Surrogate-model predictions

{"compound": "P4/mmm TiAlN2(001) [rock salt (100)] on I4/mmm HfH2(101)", "method": "estimated r2SCAN+rVV10", "work of separation W_sep [J m-2]": 2.36}
{"compound": "trigonal Ag₂BaS₂ (0001)/orthorhombic Sn₂S₃ (001) interface", "method": "estimated r2SCAN+rVV10", "work of separation W_sep [J m-2]": 0.42}
{"compound": "anti-bixbyite Mg₃P₂ (110)/tetragonal AgGaS₂ (101) interface", "method": "estimated r2SCAN+rVV10", "work of separation W_sep [J m-2]": 1.22}
{"compound": "hexagonal AlB₂ (0001)/hexagonal Na₃As (101̄0) interface", "method": "estimated r2SCAN+rVV10", "remark": "this method failed a lab check: work of separation", "work of separation W_sep [J m-2]": 0.8}
{"compound": "rock-salt TbAs (100)/tetragonal Fe₂B (101) interface", "method": "estimated r2SCAN+rVV10", "work of separation W_sep [J m-2]": 2.21}
{"compound": "fcc Cu (110)/cubic ZrB₁₂ (111) interface", "method": "estimated r2SCAN+rVV10", "work of separation W_sep [J m-2]": 3.86}
{"compound": "Y (0001) in contact with C-terminated antiperovskite-type Ti₃AlC (111)", "method": "estimated r2SCAN+rVV10", "remark": "this method has passed no lab check, and failed one on pairs that react", "work of separation W_sep [J m-2]": 3.43}
{"compound": "orthorhombic RuB₂ (001)/hexagonal Ru₂B₃ (101̄2) interface", "method": "estimated r2SCAN+rVV10", "work of separation W_sep [J m-2]": 4.91}
{"compound": "L12 NbRh₃ (110)/tetragonal TiSb₂ (101) interface", "method": "estimated r2SCAN+rVV10", "work of separation W_sep [J m-2]": 3.64}
{"compound": "monoclinic Nb₆C₅ (111̄)/β-Ta₂N (101̄0) interface", "method": "estimated r2SCAN+rVV10", "work of separation W_sep [J m-2]": 4.35}
{"compound": "Fd-3m Ge(100) on I-42d ZnSnAs2(110)", "method": "estimated r2SCAN+rVV10", "work of separation W_sep [J m-2]": 1.26}
{"compound": "cubic LaPd₃ (111)/rhombohedral Zr₃O (0001) interface", "method": "estimated r2SCAN+rVV10", "work of separation W_sep [J m-2]": 3.3}